Machine-learning estimates, not calculations

B1 NdTe(100)/B2 NdCd(100) stack by ML-estimated r²SCAN+rVV10 → work of separation (WoS) 1.5 J m-2
Pt(111)/rutile-type ZnF2(100) stack by ML-estimated r²SCAN+rVV10 (remark: this method has passed no lab check, and failed one on pairs that react) → interfacial cleavage energy 0.5 J m-2